## Mg4HfN4 (P-1), interstitial Mg, in the growth that favours it most
ML-r²SCAN with HSE06 band edges results
remark: further charges may be stable
formation energy for E_F in the middle of the band gap: 0.92 eV

## LiBi2VO6 (P-1)
ML-r²SCAN results
ε(0): 23.9

## Rh (Fm-3m), isolated Hf impurity
ML-r²SCAN results
dissolution energy from the elemental solute: -2.62 eV

## BSe (C2/m), (001) surface
ML-r²SCAN+rVV10 results
ionization energy: 5.46 eV

## ordered Hg0.5Mg0.5GeP2 (I-4)
ML-r²SCAN results
isotope-pure κ_ph at T = 300 K, averaged over directions (BTE, r2SCAN): 6.1 W/m·K

## 1L-ZrSe3 supported on W(100)
ML-r²SCAN+rVV10 results
work per unit area to rigidly separate the interface: 4.48 J/m2

## zirconium-arsenic-selenium glass (29 at.% Zr, 27 at.% As and 44 at.% Se)
ML-r²SCAN results
remark: a learned potential made the glass
low-frequency dielectric constant: 20.2

## film of ScF3(110) [Pm-3m] on WB2(0001) [P63/mmc]
ML-r²SCAN+rVV10 results
remark: this method failed a lab check
work of separation per unit area: 1.36 J/m2